Machine-learning estimates:

Crystal	Symmetry	Functional	Electron effective mass [m_e]
cubic barium bismuth niobium oxide (Ba2BiNbO6)	Fm-3m, no. 225	ML-DFT (r2SCAN)	0.85
monoclinic potassium sodium silver selenide (K2NaAgSe2)	P2, no. 3	ML-r2SCAN+rVV10	0.31
orthorhombic AcB4LaO12Rb6	Cmm2, no. 35	ML-DFT (r2SCAN)	0.56
rhombohedral Na3S8Sc3Te	R-3m, no. 166	ML-DFT (r2SCAN)	0.82